Wherever a method is named below, the value is a machine-learned estimate of what it would give, not a calculation or measurement. Some random noise has been added.

Modelling the interface between Co(0001) and Sr-ended SrHfO3(101) (orthorhombic perovskite structure) containing 3.8 B atoms per square nanometre (remark: not checked against measurements) with ML-estimated r2SCAN, one finds that the relaxed adhesion energy (work per area to split the interface, minimized over which surface keeps the impurity) is about 2.42 J/m2.
Based on ML-estimated r2SCAN, the work of separation (relaxed, with the impurity staying on whichever surface gives the lower energy) for Bi(0001) on MgB-ended MgB2(10-14) (aluminium diboride structure) with 2.9 atoms of B per square nanometre trapped beneath the film (remark: not checked against measurements) is estimated at 0.9 J/m².
If ML-estimated r2SCAN is used for the V(110)/V-ended 211 MAX-type V2AlC(0001) stack with P impurities at 1.1e15 cm⁻² between the layers (remark: not checked against measurements), the resulting relaxed interfacial work of separation is 4.47 J/m2.
Our ML-estimated r2SCAN+rVV10 estimate of the impurity-modified work of separation for a film of Ni(001) on spinel-type MgGa2O4(001) with 13.0 atoms/nm² of F at the interface (remark: this method failed a lab check: a work of adhesion's change between two substrates) is 0.8 J/m².
For Ir(111)/tetragonal zirconia-type ZrO2(101) with 4.4e14 atoms/cm² of Cl between film and substrate (remark: this method failed a lab check: a work of adhesion's change between two substrates), the ML-estimated r2SCAN+rVV10 relaxed work of separation (impurity left on the energetically preferred surface) is 0.42 J/m².
Estimated interfacial work of separation for a film of Pd(001) on baddeleyite-type HfO2(-111) with 2.3 atoms of F per square nanometre at the interface (remark: this method failed a lab check: a work of adhesion's change between two substrates) (ML-estimated r2SCAN+rVV10): about 1.57 J/m2.
For the Ir(111)/rhombohedral MoB2-type MoB2(01-12) interface with H at 0.29 monolayer coverage (remark: this method has passed no lab check, and failed one on pairs that react), ML-estimated r2SCAN+rVV10 gives the work of adhesion (energy per area to part the interface into relaxed surfaces, leaving the impurity where the energy is lower) as 3.2 J/m2.
ML-estimated r2SCAN+rVV10 predicts the work of separation for the Ru(0001)/baddeleyite-type ZrO2(-111) interface with 4.5e14 atoms/cm² of Cr (remark: this method failed a lab check: a work of adhesion's change between two substrates) to be 1.8 J/m2.
The ML-estimated r2SCAN data give the relaxed work of separation (impurity left on the energetically preferred surface) for Ta(110) on tetragonal zirconia-type ZrO2(001) with 0.20 ML of C between them (remark: not checked against measurements) as about 2.1 J/m².
According to ML-estimated r2SCAN, the relaxed work of separation (impurity left on the energetically preferred surface) for Ir(111) in contact with Nb2O5(110) (B-type pentoxide structure) across an interface containing 1.4e15 atoms/cm² of F (remark: not checked against measurements) equals 0.7 J/m².
With ML-estimated r2SCAN, the relaxed work of adhesion for the Li(110)/rock salt-type HfC(110) junction incorporating 9.3e14 atoms/cm² of Zr (remark: not checked against measurements) is 1.8 J/m².
Here the film-substrate work of separation (including relaxation, with the impurity remaining on the surface where it is more stable) for the Ta(110)/YTaO4(010) (M′-fergusonite structure) stack with a sheet density of 9.3e14 Mn atoms per cm² between the layers (remark: not checked against measurements) is given by ML-estimated r2SCAN as 1.1 J/m2.
For wurtzite-type AlN(10-10) covered first with 0.46 ML of H and then with Ni(111) (remark: this method failed its lab check), the separation energy per unit area (after relaxation, impurity kept on the side that minimizes the energy) at the ML-estimated r2SCAN+rVV10 level of theory is about 1.5 J/m2.
Using ML-estimated r2SCAN+rVV10, we find that the work of separation (relaxed, with the impurity staying on whichever surface gives the lower energy) for the Ru(0001)-on-CaF2(111) (fluorite structure) interface carrying F at 9.0 atoms per nm² (remark: this method failed a lab check: a work of adhesion's change between two substrates) is 0.7 J/m².
System: the Fe(110)-on-rock salt-type HfC(001) interface carrying Cl at 5.3 atoms per nm² (remark: not checked against measurements); functional: ML-estimated r2SCAN; relaxed separation energy per unit area: 0.1 J/m².
System: the Au(001)/scheelite-type HfGeO4(001) interface with Si at an areal density of 13.6 nm^-2 (remark: not checked against measurements); functional: ML-estimated r2SCAN; impurity-modified work of separation: about 0.60 J/m².
The predicted separation energy per unit area (after relaxation, impurity kept on the side that minimizes the energy) for the Os(0001)-on-ZnO(10-10) (wurtzite structure) interface carrying F at 9.9 atoms per nm² (remark: this method failed a lab check: a work of adhesion's change between two substrates), using ML-estimated r2SCAN+rVV10, is 1.1 J/m2.
The relaxed work of separation (cost per unit area of detaching the film, with the impurity on the more favourable face) that ML-estimated r2SCAN+rVV10 assigns to rutile-type IrO2(100) coated with Ag(001), with 13.0 atoms/nm² of S at the boundary (remark: this method has passed no lab check, and failed one on pairs that react) is 1.56 J/m2.
